These calculated values have been blurred a little, so none is exact.

The approximate DFT-HSE06 number for the binding energy E_b for neutral defects (energy released on pairing) of O on C's site next to Si on C's site in 4H-SiC (P63mc) is 1.2 eV.
For the Al-vacancy pair (Al(La)–V(O)) in A-lanthanum(III) oxide, we find the approximate DFT-r2SCAN ε(0/-1) − E_v to be 3.76 eV.
Note that the approximate DFT-HSE06 E_c − ε(+1/0) for the Hf-Hf pair (Hf(Si)–Hf(Si)) in alpha-quartz silicon dioxide (P3221) is about 7.1 eV.
If you need the binding energy E_b for Al(Si)⁰ + H(i)⁺¹ → (Al(Si)–H(i))⁺¹ (energy released on pairing) for the Al-H pair (Al(Si)–H(i)) in α-quartz silicon dioxide (P3221), approximate DFT-HSE06 gives 0.35 eV.
Property: E_v(AlP0.4375Sb0.5625) - E_v(GaAs); system: the AlP0.4375Sb0.5625/GaAs interface grown on GaAs(001); approximate HSE06+SOC value: about 0.2 eV.
In approximate DFT-r2SCAN, the relative energy of the most stable configuration found at 3.38 Å separation (q = -1, closest pair set to zero) associated with the Mg-O pair (Mg(Si)–O(N)) in β-silicon nitride (P63/m) is about 1.6 eV.
Modelling the Si0.5Ge0.5/Si(001) heterostructure with an interfacial Ge or Si atom replaced by Ga (1.69×10¹⁴ per cm²) (remark: the alloy is an ordered stand-in) with approximate DFT-r2SCAN, one finds that the solute partitioning energy from silicon into Si0.5Ge0.5 is -0.37 eV.
We consider the (10-11) ruthenium grain boundary containing an interstitial oxygen impurity in cavity 2, for which the approximate r2SCAN (Ansatz, on a learned potential's structure, mesh ang: 32) average segregation energy per defect is -1.39 eV.
The predicted interface segregation energy with respect to a bulk-like site in GaN for AlN on GaN(0001) with H incorporated interstitially at the interface (2.85×10¹⁴ per cm²), using approximate DFT-HSE06, is -0.09 eV.
What does approximate DFT-r2SCAN give for the change in the band offsets of Al0.25Ga0.75As relative to GaAs of interfacial Sc occupying Al or Ga lattice sites in the Al0.25Ga0.75As/GaAs(001) heterostructure (0.78×10¹⁴ per cm²)? about 0.01 eV.
System: monolayer MoTe2 on ZrC(100); functional: approximate r2SCAN+rVV10; W_ad (unrelaxed): 0.03 J m⁻².
